# Properties predicted by machine learning (not calculations)

We ran ML-r²SCAN on YTm15HfNi2Sb11 (P21/m) and found that its real dielectric function ε1(633 nm) is 6.2. When a Cr-on-Ag antisite in BaAgCrSe3 (P2_1/m, #11) (in the growth limit that most favours this defect) is calculated with ML-r²SCAN+rVV10 with HSE06 band edges (remark: further charges may be stable), the formation energy at the VBM for charge state -1 is 2.61 eV. We ran ML-r²SCAN+rVV10 shifted to the HSE06 gap on LiBaNpSe3 (Cmcm, #63) and found that its ideal solar conversion efficiency of a 0.5 micron thick PV cell without phonon-assisted absorption is 23.4 %. When Hf8CoSi3 (P422) is calculated with ML-r²SCAN, the FM stabilisation energy against the most favourable competing order is -3 meV per magnetic atom. When Ba3Bi2Ir3SO14 (C2/c, #15) is calculated with ML-r²SCAN, the effective hole mass for density of states calculations is 5.5 m_0. When K6La12As4Se27 (C222, #21) is calculated with ML-r²SCAN, the cell volume per atom is 30.2 Å^3/atom. We ran ML-r²SCAN on Y2Au2BiP (P-6m2, #187) and found that its average sound speed v_avg is 2.01 km/s. When Dy9Hf10Cd5 (Immm, #71) is calculated with ML-r²SCAN, the width of the photon-energy range with hyperbolic dispersion is 0.000 eV. When Sr3NiO4 (Pbcm, #57) is calculated with ML-r²SCAN+rVV10, the electron effective mass me* along the c direction is 6.8 m_0. When Sc5Sn3S (P6_3/mcm, #193) is calculated with ML-r²SCAN, the bulk modulus (K) is 81 GPa. When Li7Ni2 (P-31m, #162) is calculated with ML-r²SCAN, the average imaginary part of the interband relative permittivity (800–2500 nm) is 28.9. We ran ML-HSE on Sr2AcTaO6 (P2_1/c, #14) and found that its estimated direct band gap is 5.38 eV.